{"compound": "amorphous Zr0.8Hf0.2O1.217N0.522", "method": "ML-r2SCAN+rVV10", "remark": "a learned potential made the glass", "formation energy per atom [eV/atom]": -3.04}
{"compound": "a-Ge16.6Al7.4Zr6.7La4.6O64.7", "method": "ML-r2SCAN+rVV10", "remark": "a learned potential made the glass", "formation energy per atom [eV/atom]": -2.65}